# Neural-network predictions for materials that may not exist (not first-principles results)

According to ML-r2SCAN+rVV10 with HSE06 band edges, CaO2(001) [I4/mmm] with a Sr2Ta2O7(010) [Cmcm] overlayer has a valence offset (film less substrate) of -1.08 eV.
According to ML-r2SCAN+rVV10 with HSE06 band edges, Al4CO4(010) [Cmc21] with a ZnF2(100) [P42/mnm] overlayer has a valence offset (film less substrate) of -2.28 eV.
According to ML-r2SCAN+rVV10 with HSE06 band edges, Fd-3m ZnRh2O4(100) on R-3m NaLuS2(0001) has a valence offset (film less substrate) of -0.30 eV.
According to ML-r2SCAN+rVV10 with HSE06 band edges, In4Se3(010) [Pnnm] with a CaSe(100) [Fm-3m] overlayer has a valence offset (film less substrate) of -0.81 eV.
According to ML-r2SCAN+rVV10 with HSE06 band edges, R-3m KLuS2(10-14) on Pm-3m BaSnO3(110) has a valence offset (film less substrate) of 2.43 eV.
According to ML-r2SCAN+rVV10 with HSE06 band edges, InP(100) [F-43m] with a SnO(001) [P4/nmm] overlayer, fit 2 has a valence offset (film less substrate) of 0.42 eV.
At the ML-r2SCAN+rVV10 with HSE06 band edges level, CdS(100) [F-43m] with a Bi2S3(100) [Pnma] overlayer shows a valence offset (film less substrate) of -0.33 eV.
At the ML-r2SCAN+rVV10 with HSE06 band edges level, Pnma CaZrO3(100) on F-43m InP(100) shows a valence offset (film less substrate) of -2.93 eV.
According to ML-r2SCAN+rVV10 with HSE06 band edges, I4/mmm La2O2Te(103) on F-43m GaAs(100), fit 2 has a valence offset (film less substrate) of -0.80 eV.
According to ML-r2SCAN+rVV10 with HSE06 band edges, BiO2(100) [C2/c] with a MgTe(11-20) [P63mc] overlayer has a valence offset (film less substrate) of 1.45 eV.
At the ML-r2SCAN+rVV10 with HSE06 band edges level, Fm-3m NaF(100) on I-42d ZnGeP2(100) shows a valence offset (film less substrate) of -3.44 eV.
At the ML-r2SCAN+rVV10 with HSE06 band edges level, AlSb(110) [F-43m] with a Cu3TaTe4(110) [P-43m] overlayer shows a valence offset (film less substrate) of -0.18 eV.
According to ML-r2SCAN+rVV10 with HSE06 band edges, GaBO3(10-11) [R-3c] with a ScAlN2(110) [Pmc21] [wurtzite (10-10)] overlayer has a valence offset (film less substrate) of 2.47 eV.
According to ML-r2SCAN+rVV10 with HSE06 band edges, Zn2PN3(100) [Cmc21] with a P(010) [Cmce] overlayer, fit 2 has a valence offset (film less substrate) of 1.29 eV.
At the ML-r2SCAN+rVV10 with HSE06 band edges level, Th3N4(0001) [R-3m] with a BaMg2P2(0001) [P-3m1] overlayer shows a valence offset (film less substrate) of 0.07 eV.
According to ML-r2SCAN+rVV10 with HSE06 band edges, Rb2PtCl6(111) [Fm-3m] with a CsS(011) [Immm] overlayer has a valence offset (film less substrate) of 2.13 eV.
At the ML-r2SCAN+rVV10 with HSE06 band edges level, ThO2(110) [Fm-3m] with a ZnS(111)A [F-43m] overlayer shows a valence offset (film less substrate) of 1.87 eV.
According to ML-r2SCAN+rVV10 with HSE06 band edges, Fm-3m NaI(100) on F-43m InAs(100) has a valence offset (film less substrate) of -1.89 eV.
According to ML-r2SCAN+rVV10 with HSE06 band edges, Sc2Te3(001) [Fddd] with a NaCl(110) [Fm-3m] overlayer has a valence offset (film less substrate) of -4.40 eV.
At the ML-r2SCAN+rVV10 with HSE06 band edges level, BaSnO3(100) [Pm-3m] with a Ba2HfS4(110) [I4/mmm] overlayer shows a valence offset (film less substrate) of 1.86 eV.
At the ML-r2SCAN+rVV10 with HSE06 band edges level, InSe(0001) [P63/mmc] with a V2Se9(110) [C2/c] overlayer shows a valence offset (film less substrate) of 0.00 eV.
According to ML-r2SCAN+rVV10 with HSE06 band edges, WS2(0001) [P63/mmc] with an InS(010) [Pnnm] overlayer has a valence offset (film less substrate) of -1.46 eV.
According to ML-r2SCAN+rVV10 with HSE06 band edges, KCl(100) [Fm-3m] with an AlTaO4(001) [Pbcn] overlayer has a valence offset (film less substrate) of -0.35 eV.
According to ML-r2SCAN+rVV10 with HSE06 band edges, Pm-3m SrTiO3(100) on P3121 Te(10-10) has a valence offset (film less substrate) of -2.10 eV.
At the ML-r2SCAN+rVV10 with HSE06 band edges level, CaF2(110) [Fm-3m] with a Ca3PN(110) [Pm-3m] overlayer shows a valence offset (film less substrate) of 6.50 eV.
According to ML-r2SCAN+rVV10 with HSE06 band edges, Sb2Se3(100) [Pnma] with a Na2O(110) [Fm-3m] overlayer has a valence offset (film less substrate) of -0.95 eV.
According to ML-r2SCAN+rVV10 with HSE06 band edges, GeSe(001) [Pnma] with a CuInTe2(110) [I-42d] overlayer has a valence offset (film less substrate) of 0.06 eV.
At the ML-r2SCAN+rVV10 with HSE06 band edges level, InAs(110) [F-43m] with a TlCl(110) [Pm-3m] overlayer shows a valence offset (film less substrate) of -1.67 eV.
At the ML-r2SCAN+rVV10 with HSE06 band edges level, MgF2(100) [P42/mnm] with a LaAsTe(101) [Pnma] overlayer shows a valence offset (film less substrate) of 6.98 eV.
According to ML-r2SCAN+rVV10 with HSE06 band edges, P-3m1 MgCl2(0001) on P4/nmm NaMgAs(001) has a valence offset (film less substrate) of -5.82 eV.
According to ML-r2SCAN+rVV10 with HSE06 band edges, IrSb3(110) [Im-3] with a ZnF2(100) [P42/mnm] overlayer has a valence offset (film less substrate) of -4.83 eV.
According to ML-r2SCAN+rVV10 with HSE06 band edges, Ge(110) [Fd-3m] with a ZrS3(001) [P21/m] overlayer, fit 2 has a valence offset (film less substrate) of -1.41 eV.